Task: estimate the ML-r2SCAN+rVV10 result for the (110) face of Ca2Ag4Ge3Te6W2S8 (C2, no. 5).
Answer: surface energy 0.4 J/m²

Q: What does ML-r2SCAN+rVV10 give for Rb2AuSb (Cmcm, no. 63)?
A: The mean electron effective mass is 0.4 electron masses.

Task: estimate the ML-G0W0 with spin-orbit coupling result for ordered Na0.75Li0.25SiAgTe3 (Cmcm, no. 63).
Answer: predicted band gap 1.9 eV

Q: What does ML-HSE06 give for Sc2SnTe4 (C2/m, no. 12)?
A: The predicted band gap is 0.5 eV.

Task: estimate the ML-HSE06 result for WRuO3 (Cmmm, no. 65).
Answer: predicted band gap 0.0 eV

Task: estimate the ML-r2SCAN result for KBeB3O6 (P-1).
Answer: static dielectric constant 4.9

Task: estimate the ML-r2SCAN result for ZrSc9Ti5Al4In3 (P1, no. 1).
Answer: formation energy -0.3 eV per atom

Task: estimate the ML-r2SCAN+D3 result for melt-quenched amorphous Pd14S41Si11Te34 (remark: a learned potential made the glass).
Answer: predicted gap without tail states 1.4 eV

Task: estimate the ML-r2SCAN+rVV10 result for a film of Ag(111) on Sr2Si(001) (remark: this method failed a lab check).
Answer: work of separation 1.3 J/m²

Task: estimate the ML-r2SCAN with HSE06's shift result for melt-quenched amorphous In28P8Te64 (remark: a learned potential made the glass; this method failed a lab check).
Answer: predicted Tauc gap 0.8 eV

Task: estimate the ML-HSE06 result for melt-quenched amorphous S33Sb21Se23Te23 (remark: a learned potential made the glass).
Answer: predicted gap without tail states 1.5 eV

Q: What does ML-r2SCAN give for Zn3BeSe4 (R3m, no. 160)?
A: The mean electron effective mass is 0.16 electron masses.

Task: estimate the ML-r2SCAN with HSE06 band edges result for the O-terminated diamond(111)–Mo3P interface (remark: this method failed a lab check).
Answer: electron barrier 3.5 eV

Task: estimate the ML-r2SCAN on a learned potential's paths result for O migration by the interstitial mechanism in Bi3NdO6 (Ia-3) (charge: -2, path: the easiest).
Answer: migration barrier 1.1 eV

Task: estimate the ML-r2SCAN result for HfPt14H (Cmmm, no. 65).
Answer: formation energy -0.2 eV per atom

Q: What does ML-r2SCAN with HSE06 band edges give for the 4H-SiC(0001)–Sc5Si3 interface (remark: this method failed a lab check)?
A: The electron barrier is 1.1 eV.

Q: What does ML-r2SCAN give for BeSc2Se4 (Pnma, no. 62)?
A: The mean electron effective mass is 0.8 electron masses.

Task: estimate the ML-HSE06 on a learned potential's paths result for S migration by the interstitial mechanism in Bi4GeS7 (P-3m1) (path: the easiest).
Answer: migration barrier 0.8 eV

Task: estimate the ML-r2SCAN result for the (10-1) face of ordered SrSn0.5Si0.5N2 (P2_1, no. 4).
Answer: surface energy 1.1 J/m²

Q: What does ML-r2SCAN+U and HSE06 give for RbLiP2O6 (Fdd2)?
A: The static dielectric constant is 5.4.

Task: estimate the ML-r2SCAN+rVV10 with HSE06 band edges result for InGaP2(112) [zincblende (110)] covered by Y2Ge2O7(100).
Answer: valence offset (film less substrate) -3.5 eV

Q: What does ML-r2SCAN+U give for the (103) surface of CaCuPtO4 (Imma)?
A: The ionization potential is 4.8 eV.

Q: What does ML-r2SCAN+rVV10 with HSE06 band edges give for monolayer MoS2 contacted by CuZn(110) (remark: this method failed a lab check)?
A: The electron barrier is 0.5 eV.

Q: What does ML-r2SCAN+rVV10 give for melt-quenched amorphous Si0.82Sr0.18O1.82 (remark: a learned potential made the glass)?
A: The formation energy is -3.0 eV/atom.